Estimates, from a fitted model

For each compound: ML-estimated direct gap [electron volts]; ML-estimated energy of formation [eV atom⁻¹]; ML-estimated ε_0; ML-estimated volume per atom [Å³/atom]
Ge₀.₅₉Sn₀.₄₁Se is 1.00 -0.38 25.8 24.7
Tl₄InBS₅ is 2.05 -0.48 23.8 25.3
La₂C₁.₁₇₂₄N₁.₇₅₈₆ is 1.58 -1.2 23.9 17.79
Cd2Ag10Bi4Se13 is 1.12 -0.26 32.5 24.2
TbSeBr is 3.11 -2.1 11.0 30.4
Ba₂TaSbO₆ is 3.24 -2.8 57 15.54
Lu₀.₆Gd₀.₄N (lutetium gadolinium nitride) [Fm-3m] is 1.60 -1.9 36.5 14.23
Pr₃EuTe₃Br₃Cl₂ is 1.74 -2.2 13.5 30.0
SrScCuSe3 is 1.93 -1.7 16.7 22.6
Ge₀.₂₉Sn₀.₇₁S is 1.35 -0.50 26.6 23.5
Li2Dy2P3Ir3Se16 is 1.62 -0.75 13.7 23.0
In₆SnTe₁₀ (indium tin telluride) is 1.15 -0.39 18.9 34.9
Pr0.1La0.9WN3 is 2.09 -1.1 40.8 13.29
Na₃TaO₄ (sodium tantalum oxide) is 5.28 -2.6 10.7 12.18
TiRhSn is 0.81 -0.67 33.7 18.69
Cd0.9Cu0.1O is 1.65 -1.2 17.1 13.26
Cd₅In₈Hg₃Te₂₀ (cadmium indium mercury telluride) is 0.98 -0.40 13.4 33.7
Cd0.99Ca0.01F2 is 8.18 -2.4 8.0 13.07
Zn₂TeO is 1.37 -1.1 12.7 18.86
Sn₂Ir₂O₇ (tin iridium oxide) is 1.85 -1.4 12.4 11.37
(BaSe₃AsSe₃)₃Li₂I₉ is 1.75 -0.65 11.9 32.0
Ag₃BiS₄ (silver bismuth sulfide) is 1.18 -0.17 20.3 22.2
Ba₀.₄Ca₀.₆TiO₃ (barium calcium titanium oxide) is 3.83 -3.4 565 11.96
CsKBi₈Se₁₃ (cesium potassium bismuth selenide) is 0.80 -0.47 63 30.4
NiSi₄P₄ is 1.47 -0.34 17.9 16.92
K3Cu2Se4 is 1.11 -0.8 9.2 26.7
LiGa₀.₁In₀.₉S₂ (lithium gallium indium sulfide) is 3.63 -1.1 7.9 22.2
B0.94Si0.06 is 2.31 -0.06 12.1 7.86
F2Li0.06Cs0.94 [I4/mmm] is 3.83 -2.0 6.3 22.3
BaAsN is 1.12 -0.74 17.4 23.5
BaCu3Zr4O12 is 2.27 -2.9 39.7 11.94
Al₁.₈₄Ga₀.₁₆O₃ (aluminum gallium oxide) is 8.09 -3.4 10.4 8.76